compound	space group	theory	effective hole mass [m_e]
NaSbO2(OH)2	P-1	ML-r²SCAN+rVV10	10.5
Re3S4Br	P2_1/c	ML-r2SCAN	5.1